| crystal | space group | functional | predicted band gap [eV] |
|---|---|---|---|
| NbZnAl$_{6}$ | #25 | ML-r²SCAN | 0.0 |
| Mn$_{3}$Cu$_{2}$Sn$_{3}$O$_{9}$ | #3 | ML-r2SCAN+rVV10 | 0.3 |
| C12H13VO8 | P21 | ML-r2SCAN+rVV10 | 2.3 |
| Pd10H16Ga2 | P21/c | ML-r2SCAN+rVV10 | 0.0 |
| CaHfSi$_{2}$O$_{7}$ | #5 | ML-r²SCAN | 5.8 |
| Fe$_{3}$Se$_{2}$S$_{3}$O$_{12}$F | #62 | ML-r²SCAN | 0.6 |
| Mg$_{2}$TiPd$_{8}$ | #12 | ML-r²SCAN | 0.0 |
| C$_{14}$H$_{12}$CuN$_{4}$O$_{4}$ | #14 | ML-r2SCAN+rVV10 | 1.8 |